P63/mmc Cr2AlC(0001) on I4/mcm Mo2B(001) | ML-r2SCAN+rVV10 (remark: this method failed a lab check) | work of separation 6.1 J/m²